Values estimated by a neural network for known or invented materials

* melt-quenched amorphous Al0.65Zr0.26Hf0.09O1.68: ML-DFT (r2SCAN) (remark: a learned potential made the glass) static dielectric constant 13
* Al0.625Ga0.375As0.3125P0.6875–InAlP (In content 87.5%) heterointerface, strained to GaAs (001): ML-HSE06 with spin–orbit coupling (remark: this method failed a lab check) electron barrier from the first layer into the second 0.0 eV
* Ibam V6Si5(011) on P41212 SiO2(001): ML-r²SCAN+rVV10 with HSE06 band edges (remark: this method failed a lab check) electron barrier 3.2 eV
* melt-quenched amorphous Ti0.46Lu0.45Al0.09O1.73: ML-DFT (r2SCAN) (remark: a learned potential made the glass) static dielectric constant 19
* Ag4Am7RhF48 (001) surface [P1]: ML-r²SCAN+D4 surface energy 0.2 J/m2
* Ag4ZnGa4 [I4/mmm]: ML-DFT (r2SCAN) bulk modulus 84 GPa
* YCuTe2 [P3m1], zirconium at the yttrium position: ML-r²SCAN+rVV10 with HSE06 band edges (remark: further charges may be stable) transition level above valence band (0/-1) 1.1 eV
* B3CrO6 [Pc]: ML-r²SCAN+U and HSE06 static permittivity 7
* Au2SiSeS2 [Imm2], gold vacancy: ML-hybrid DFT (HSE06) (remark: further charges may be stable) transition level above valence band (0/-1) 0.1 eV
* rutile-type IrO2(100)/cubic PbF2(110) stack, coincidence cell 2: ML-r²SCAN+rVV10 (remark: this method failed a lab check) work of separation 1.3 J/m²
* a-Sm2O3–monolayer MoSe2 interface: ML-r²SCAN with hybrid band edges (remark: a learned potential made the glass; this method failed a lab check; 4f levels left out) electron barrier 2.8 eV
* Zr2Pd–ZnTe(110) interface: ML-DFT (r2SCAN) interface energy 0.2 J/m²
* P21/c MoO2(010) on Fdd2 Ag2O3(110): ML-r²SCAN+rVV10 with HSE06 band edges (remark: this method failed a lab check) electron barrier 0.2 eV
* InGaAs (In content 37.5%)–In0.1875Al0.375Ga0.4375Sb heterointerface, strained to InP (001): ML-HSE06 with spin–orbit coupling (remark: this method failed a lab check) electron barrier from the first layer into the second 0.9 eV
* Ni5Ga3–GaN(000-1) interface: ML-r²SCAN with HSE06 band edges (remark: this method failed a lab check) electron barrier 1.3 eV
* Im-3m Nb(100) on P63/mmc MnTe(10-10): ML-r²SCAN+rVV10 with HSE06 band edges (remark: this method failed a lab check) electron barrier 0.8 eV
* NaBa4IrW2O12 [P4/mmm]: ML-r²SCAN+U (remark: without LO-TO splitting) top optical phonon 843 cm-1
* AlYNi2Ge2 [Pmn21]: ML-DFT (r2SCAN) predicted band gap 0.0 eV
* La5Y15Se16 [I4/m], neutral lanthanum vacancy, La-rich: ML-DFT (r2SCAN) defect formation energy 1.0 eV
* cubic Si(100)/tetragonal InGaAs2(100) [zincblende (110)] stack: ML-r²SCAN+rVV10 (remark: this method failed a lab check) work of separation 1.6 J/m²
* SiGe (Ge content 90.625%)–GaP heterointerface, strained to GaP (110): ML-HSE06 with spin–orbit coupling (remark: this method failed a lab check) hole barrier from the first layer into the second 1.3 eV
* La3Rh8Bi [R3m], vacancy-mediated bismuth self-diffusion, path: the easiest: ML-r²SCAN on a learned potential's paths migration barrier 1.8 eV
* KNa2Tl3Sn6Se12 (001) surface [P2/m]: ML-r²SCAN+rVV10 surface energy 0.3 J/m2
* AgSbO3/NaSbO3 on LaAlO3(001): an ML model of a dielectric-dependent hybrid with spin–orbit coupling (remark: this method failed a lab check) hole barrier from the first layer into the second 1.8 eV